Approximate values: calculated results with some random noise added.

Approximate r²SCAN+rVV10 with HSE06 band edges predicts the valence offset (film less substrate) for the SrHfO3(010) (Pnma)/PbTiO3(100) (P4mm) interface to be about -1.43 eV.
The approximate r²SCAN+rVV10 with HSE06 band edges valence offset (film less substrate) for Pnma Sr2Sn(001) on Cmc21 ZrGeTe4(010) is about -0.44 eV.
Here the valence offset (film less substrate) for the La2O2S(0001) (P-3m1)/Pd3P2S8(0001) (P-3m1) interface is given by approximate r²SCAN+rVV10 with HSE06 band edges as about 1.02 eV.
Evaluating the valence offset (film less substrate) for the Pr2O2Te(101) (I4/mmm)/HfSe3(101) (P21/m) interface (remark: 4f levels left out) with approximate r²SCAN+rVV10 with HSE06 band edges gives -0.23 eV.
System: the KNdS2(0001) (R-3m)/Ag3PS4(010) (Pmn21) interface (remark: 4f levels left out); functional: approximate r²SCAN+rVV10 with HSE06 band edges; valence offset (film less substrate): about 2.25 eV.
Q: What is the approximate r²SCAN+rVV10 with HSE06 band edges valence offset (film less substrate) for the Si(110) (Fd-3m)/BiNbO4(010) (Pnna) interface? A: 2.6 eV.
In the case of the CdZnTe2(112) (P-4m2) [zincblende (110)]/Sr2In2O5(100) (Ima2) interface, the valence offset (film less substrate) from approximate r²SCAN+rVV10 with HSE06 band edges is about 0.8 eV.
Method: approximate r²SCAN+rVV10 with HSE06 band edges; property: valence offset (film less substrate); structure: the HfZrO4(101) (P-1) [baddeleyite (-101)]/BaTe2(112) (I4/mcm) interface; value: about -3.56 eV.
We report the approximate r²SCAN+rVV10 with HSE06 band edges valence offset (film less substrate) for the Ba2ZnBi2(010) (Ibam)/KHgF3(100) (Pm-3m) interface as about 3.17 eV.
The approximate r²SCAN+rVV10 with HSE06 band edges valence offset (film less substrate) for R-3m CdCN2(01-12) on P4/nmm BiOCl(001) is 3.09 eV.
For reference, the approximate r²SCAN+rVV10 with HSE06 band edges valence offset (film less substrate) for the GaSb(110) (F-43m)/Mg2V2O7(001) (P-1) interface is about 4.08 eV.
Turning to the Li2CN2(101) (I4/mmm)/BaGeO3(001) (P212121) interface, the approximate r²SCAN+rVV10 with HSE06 band edges valence offset (film less substrate) amounts to about 2.45 eV.
